Values estimated by a neural network for materials that may not exist (not first-principles results)

ML-DFT (r2SCAN) run on CuMn2AlSe4 (I-42m) finished: electronic dielectric constant = 6.37
ML-r²SCAN with hybrid band edges run on a-Hf0.7Sn0.3O2/SiGe3 interface (remark: a learned potential made the glass; this method failed a lab check) finished: conduction band step from SiGe3 to Hf0.7Sn0.3O2 = 1.20 eV
ML-r²SCAN+rVV10 run on Bi-II, dilute Te impurity finished: dissolution energy from the elemental solute = -0.19 eV
ML-hybrid DFT (HSE06) run on Eu3SbO7 (Cmcm) finished: estimated E_g = 3.04 eV
ML-DFT (r2SCAN) run on HfCu2 (P6/mmm), (21-32) surface finished: work function = 4.01 eV
ML-DFT (r2SCAN) run on Ni4Mg3Al6P (P6_3/mmc) finished: shear modulus μ = 67 GPa
ML-r²SCAN on a learned potential's paths run on Ti2Au3C (P-3m1), vacancy-mediated carbon self-diffusion, path: the easiest finished: diffusion energy barrier = 2.69 eV
ML-DFT (r2SCAN) run on Ta6V12Si5Sn10 (Ibam) finished: resistivity ρ at 300 K = 139 micro-ohm cm
ML-r²SCAN+rVV10 with HSE06 band edges run on monoclinic MoTe2(001) contact on tetragonal BaTiO3(100) (remark: this method failed a lab check) finished: Schottky barrier height for electrons = 1.23 eV
ML-DFT (r2SCAN) run on Ta2Nb5Pd (P-6m2), (10-12) surface finished: DFT-r2SCAN adsorption energy of atomic hydrogen = -1.09 eV
ML-r²SCAN+rVV10 run on In–Zn–Ga–O glass (29.8 at.% In, 6.6 at.% Zn, 5 at.% Ga and 58.7 at.% O) (remark: a learned potential made the glass) finished: gravimetric density = 6.56 g/cc
ML-DFT (r2SCAN) run on interface between TiPt3 and Ga2AsP(110) finished: γ_int = 0.69 J m-2